Bi2Ga2Sc2CaO5 (Pmmn, #59) was studied in ML-DFT (r2SCAN), where its resistivity ρ at 300 K equals 20.9 μΩ cm.

Within ML-r²SCAN+rVV10, a Co(0001) contact to single-layer α-In2Se3 (tetrahedral In down) is found to have an unrelaxed interfacial cleavage energy of 2.00 J/m^2.

Within ML-r²SCAN+rVV10, Ni(100) covered by MoSe2(0001) (remark: this method failed a lab check) is found to have a separation work of 1.52 J/m^2.

ScCu4Pd5 (P4/mmm, #123) was studied in ML-DFT (r2SCAN), where its free-carrier plasma frequency equals 4.50 eV.

Within ML-DFT (r2SCAN), HfO2 with an AuTc metal gate, interfacial oxygen 7 nm⁻² (remark: a learned potential made the glass; this method failed a lab check) is found to have a WF_eff of 5.52 eV.

Within an ML model of a dielectric-dependent hybrid + spin-orbit coupling, a Ba0.5Ca0.5Hf0.25Ti0.75O3/KNbO3 heterostructure (substrate: Ba0.5Sr0.5HfO3(001)) (remark: this method failed a lab check) is found to have a barrier height for electrons going from Ba0.5Ca0.5Hf0.25Ti0.75O3 to KNbO3 of -0.57 eV.

Within ML-DFT (r2SCAN), Ni/Si site exchange in NiNbZrSi2 (C2/m, #12) (charge: 0) is found to have an energy cost of swapping two nearby atoms of 1.98 eV.

Within ML-HSE06 + spin-orbit coupling, a Ge/AlGaAs (62.5% Al) heterostructure (substrate: Si0.5Ge0.5(001)) (remark: this method failed a lab check) is found to have a barrier height for holes going from Ge to Al0.625Ga0.375As of 0.98 eV.

Within ML-r²SCAN+rVV10, InZnMgYLa2S7 (P-1, #2) (remark: without LO-TO splitting) is found to have a highest-frequency Γ mode without LO–TO splitting of 341 cm⁻¹.

Na(110) on ZrN(110) (rock salt structure) was studied in ML-r²SCAN+rVV10 (remark: this method failed a lab check), where its ideal work of separation (W_sep) equals 1.48 J/m^2.

Within ML-r²SCAN+U, the (101) surface of Ca2Cd2CuO5 (I4/m) is found to have an ionisation energy of 4.32 eV.

Within ML-r²SCAN with HSE06 band edges, the Ru2B3–H-terminated diamond(110) interface (remark: this method failed a lab check) is found to have an electron Schottky barrier of 4.82 eV.